Estimated by a model fitted to DFT

estimated r2SCAN+rVV10 run on Pm-3m LaZn(110) grown on Fm-3m AgBr(100) (remark: this method failed a lab check: work of separation) finished: work of separation = 1.7 J/m²
estimated r2SCAN+rVV10 run on Fm-3m La(111) grown on P6_222 TaGe2(0001) finished: work of separation = 2.8 J/m²
estimated r2SCAN+rVV10 run on Fm-3m Cs2TeBr6(111) grown on P3_121 BaZnO2(10-10) finished: work of separation = 0.41 J/m²
estimated r2SCAN+rVV10 run on I-4 Ni3P(101) on P42/mnm IrO2(100) finished: work of separation = 2.55 J/m²